Q: What does ML-r2SCAN+rVV10 shifted to the HSE06 gap give for N14H18O4 (P2_1)?
A: The onset of direct absorption at 10 per μm is 6.09 eV.

Q: What does ML-r2SCAN+rVV10 shifted to the HSE06 gap give for N28H46Mn (P-1)?
A: The onset of direct absorption at 10 per μm is 5.90 eV.

Task: estimate the ML-r2SCAN shifted to the HSE06 gap result for Ag2Sr2TeSeF2 (P4mm).
Answer: onset of direct absorption at 10 per μm 3.29 eV

Q: What does ML-r2SCAN+U shifted to the HSE06 gap give for TlMnSn2O6 (Pmmm)?
A: The onset of direct absorption at 10 per μm is 3.42 eV.

Q: What does ML-r2SCAN shifted to the HSE06 gap give for Ti6Sc2HfBa2O19 (P2_1)?
A: The onset of direct absorption at 10 per μm is 5.05 eV.

Task: estimate the ML-r2SCAN+rVV10 shifted to the HSE06 gap result for C13H14Rh (Pc).
Answer: onset of direct absorption at 10 per μm 2.65 eV

Task: estimate the ML-r2SCAN shifted to the HSE06 gap result for BaNi(CoO3)F (P-6).
Answer: onset of direct absorption at 10 per μm 3.46 eV

Q: What does ML-r2SCAN shifted to the HSE06 gap give for TlAlSiO4 (P31c)?
A: The onset of direct absorption at 10 per μm is 5.90 eV.

Q: What does ML-r2SCAN shifted to the HSE06 gap give for TlCuInF6 (P1)?
A: The onset of direct absorption at 10 per μm is 5.36 eV.

Task: estimate the ML-r2SCAN+rVV10 shifted to the HSE06 gap result for BaH2At (Fmmm).
Answer: onset of direct absorption at 10 per μm 4.38 eV

Q: What does ML-r2SCAN+U shifted to the HSE06 gap give for NiFe3Tl6Np2O12 (P1)?
A: The onset of direct absorption at 10 per μm is 2.65 eV.

Task: estimate the ML-r2SCAN+rVV10 shifted to the HSE06 gap result for K2Y2UO6 (potassium yttrium uranium oxide) (C2/m).
Answer: onset of direct absorption at 10 per μm 5.08 eV

Q: What does ML-r2SCAN shifted to the HSE06 gap give for Ti3GeO8 (P2/m)?
A: The onset of direct absorption at 10 per μm is 4.34 eV.

Task: estimate the ML-r2SCAN+rVV10 shifted to the HSE06 gap result for HgCdMgCs5S10 (R3m).
Answer: onset of direct absorption at 10 per μm 2.70 eV

Task: estimate the ML-r2SCAN shifted to the HSE06 gap result for LiMgP (lithium magnesium phosphide) (Pnma).
Answer: onset of direct absorption at 10 per μm 3.53 eV

Task: estimate the ML-r2SCAN+U shifted to the HSE06 gap result for Tl2KCeH6 (thallium potassium cerium hydride) (Fm-3m).
Answer: onset of direct absorption at 10 per μm 4.06 eV